| formula | symmetry | theory | result |
|---|---|---|---|
| orthorhombic Ca<sub>2</sub>Hf<sub>6</sub>Mg<sub>4</sub>TiGe<sub>4</sub>Pt<sub>3</sub> | Immm, orthorhombic | ML-DFT (r2SCAN) | interband imaginary permittivity ε″ at 1.5 eV 21.2 |
| orthorhombic Ca<sub>4</sub>B<sub>6</sub>O<sub>12</sub>S | Ima2, orthorhombic | ML-DFT (r2SCAN) | vib. free energy (100 K) 103.2 meV/atom |
| hexagonal Y<sub>9</sub>Zn<sub>6</sub>Fe<sub>25</sub>Au<sub>3</sub> | P-62c, hexagonal | ML-DFT (r2SCAN) | daylight transmittance of a 10 nm film 25.6 % |
| trigonal C<sub>3</sub>H<sub>5</sub>IN<sub>2</sub>O | P31m, trigonal | ML-r²SCAN+rVV10 | predicted change in the smallest direct energy gap per unit volumetric strain -0.24 eV |